Aluminum replacing silicon (Al_Si) in strontium orthosilicate in P21/c, No. 14 (in the growth that favours it most) was studied in ML-r2SCAN with HSE06 band edges (remark: further charges may be stable), where its E_form at the VBM (q = -1) equals 2.5 eV. Copper on the indium site (Cu_In) in Cu2InFeO4 in I-4, No. 82 (in the growth that favours it most) was studied in ML-r2SCAN with HSE06 band edges (remark: further charges may be stable), where its E_form at the VBM (q = -1) equals 1.4 eV. Within ML-r2SCAN+rVV10 with HSE06 band edges, hydrogen at an interstitial site (H_i) in BaAgScSe3 in P21/m, No. 11 (in the growth that favours it most) (remark: further charges may be stable) is found to have an E_form at the VBM (q = -1) of 3.0 eV. Hydrogen at an interstitial site (H_i) in copper zinc germanium selenide in I-42m, No. 121 (in the growth that favours it most) was studied in ML-r2SCAN with HSE06 band edges (remark: further charges may be stable), where its E_form at the VBM (q = -1) equals 2.9 eV. Within ML-r2SCAN with HSE06 band edges, Li on Zn's site in Zn3SeS2 in Cc (in the growth that favours it most) (remark: further charges may be stable) is found to have an E_form at the VBM (q = -1) of 1.4 eV. Within ML-r2SCAN+rVV10 with HSE06 band edges, Sr on Ag's site in TlAgTe in Pnma (in the growth that favours it most) (remark: further charges may be stable) is found to have an E_form at the VBM (q = -1) of 3.5 eV. W on Ga's site in GaAlN2 in P3m1 (in the growth that favours it most) was studied in ML-r2SCAN with HSE06 band edges (remark: further charges may be stable), where its E_form at the VBM (q = -1) equals 8.2 eV. Within ML-r2SCAN+rVV10 with HSE06 band edges, tellurium on the antimony site (Te_Sb) in GaSbTe3 in R3m, No. 160 (in the growth that favours it most) (remark: further charges may be stable) is found to have an E_form at the VBM (q = -1) of 1.1 eV. Europium replacing zinc (Eu_Zn) in Mg2ZnP2 in P3m1, No. 156 (in the growth that favours it most) was studied in ML-r2SCAN with HSE06 band edges (remark: further charges may be stable), where its E_form at the VBM (q = -1) equals 3.9 eV. Within ML-r2SCAN with HSE06 band edges, antimony replacing selenium (Sb_Se) in LaBiCu2O2Se2 in P4mm, No. 99 (in the growth that favours it most) (remark: further charges may be stable) is found to have an E_form at the VBM (q = -1) of 2.3 eV. Nb on Ti's site in Ca2Y4HfTiO12 in Cmc21 (in the growth that favours it most) was studied in ML-r2SCAN with HSE06 band edges (remark: further charges may be stable), where its E_form at the VBM (q = -1) equals 5.9 eV. Within ML-r2SCAN with HSE06 band edges, nitrogen replacing oxygen (N_O) in ordered Ba0.25Sr0.75O in Cmmm, No. 65 (in the growth that favours it most) (remark: further charges may be stable) is found to have an E_form at the VBM (q = -1) of 3.5 eV. Within ML-r2SCAN with HSE06 band edges, Pb on Te's site in Zn3Sb4TePb2O17 in Cm (in the growth that favours it most) (remark: further charges may be stable) is found to have an E_form at the VBM (q = -1) of 4.7 eV. Interstitial phosphorus (P_i) in Ca3BiP in Pm-3m, No. 221 (in the growth that favours it most) was studied in ML-r2SCAN with HSE06 band edges (remark: further charges may be stable), where its E_form at the VBM (q = -1) equals 2.3 eV. The sulfur vacancy (V_S) in LiBi2InS5 in Cmc21, No. 36 (in the growth that favours it most) was studied in ML-r2SCAN with HSE06 band edges (remark: further charges may be stable), where its E_form at the VBM (q = -1) equals 3.2 eV. Within ML-r2SCAN with HSE06 band edges, aluminum on the antimony site (Al_Sb) in ordered In0.125Al0.875Sb in Pmn21, No. 31 (in the growth that favours it most) (remark: further charges may be stable) is found to have an E_form at the VBM (q = -1) of 2.6 eV.